Machine-learning estimates, not calculations

ML-predicted r²SCAN+rVV10 gives B2 TbZn (110)/rhombohedral SrZrN2 (10-14) (remark: this method failed a lab check: work of separation) a work of separation of 1.6 J/m².
ML-predicted r²SCAN+rVV10 predicts that hexagonal Cr2AlC (0001)/hexagonal Na3As (0001) (remark: this method failed a lab check: work of separation) has a work of separation of 0.85 J/m².
ML-predicted r²SCAN+rVV10 predicts that rhombohedral Ba3As2O8 (01-12)/monoclinic LaTaO4 (100) has a work of separation of 1.43 J/m².
ML-predicted r²SCAN+rVV10 gives cubic AcH2 (111)/cubic GaAs (111)A (remark: this method failed a lab check: work of separation) a work of separation of 1.51 J/m².
ML-predicted r²SCAN+rVV10 gives Pm-3m TiRu(100) on I222 Ag2BaSnS4(001) (remark: this method failed a lab check: work of separation) a work of separation of 2.85 J/m².
ML-predicted r²SCAN+rVV10 predicts that R-3m CaGa2As2(10-14) on R-3m RbTmO2(10-14) has a work of separation of 0.85 J/m².
ML-predicted r²SCAN+rVV10 gives M-NdNbO4 (22-1)/wurtzite-stannite Cu2HgSiSe4 (010) a work of separation of 0.78 J/m².
ML-predicted r²SCAN+rVV10 predicts that bcc Cr (111)/hexagonal ScB2 (11-20) has a work of separation of 4.09 J/m².